Machine-learning estimates, not calculations

{"compound": "film of Sr(0001) on Fe3Al2Si4(010)", "method": "surrogate r2SCAN+rVV10", "separation work [J/m^2]": 2}
{"compound": "Cmcm TaB(001) on R-3m Bi(0001)", "method": "surrogate r2SCAN+rVV10", "separation work [J/m^2]": 1.6}
{"compound": "film of Dy(0001) on Al(100)", "method": "surrogate r2SCAN+rVV10", "separation work [J/m^2]": 2.6}
{"compound": "P63/mmc Os(10-10) on P4/mmm MnIr(110)", "method": "surrogate r2SCAN+rVV10", "separation work [J/m^2]": 5.3}
{"compound": "film of body-centered cubic W(110) on Nb2GaC(10-10)", "method": "surrogate r2SCAN+rVV10", "separation work [J/m^2]": 2.9}
{"compound": "film of TaB2(10-11) on ScSi(010)", "method": "surrogate r2SCAN+rVV10", "separation work [J/m^2]": 2.2}
{"compound": "film of Cd(0001) on Pt2Si(100)", "method": "surrogate r2SCAN+rVV10", "separation work [J/m^2]": 2.1}
{"compound": "F-43m InP(100) on P213 ZrOS(100)", "method": "surrogate r2SCAN+rVV10", "separation work [J/m^2]": 2.2}
{"compound": "film of Ti2O3(11-20) on Sr4As2O(101)", "method": "surrogate r2SCAN+rVV10", "remark": "this method failed a lab check: work of separation", "separation work [J/m^2]": 1.2}
{"compound": "film of FeRh(110) on hexagonal CdS(10-10)", "method": "surrogate r2SCAN+rVV10", "remark": "this method failed a lab check: work of separation", "separation work [J/m^2]": 1.4}
{"compound": "film of cubic CdS(110) on LaOF(100)", "method": "surrogate r2SCAN+rVV10", "separation work [J/m^2]": 1.2}
{"compound": "film of Ho(10-10) on monoclinic HfZrO4(001) [ferroelectric hafnia (100)]", "method": "surrogate r2SCAN+rVV10", "remark": "this method failed a lab check: work of separation", "separation work [J/m^2]": 2.5}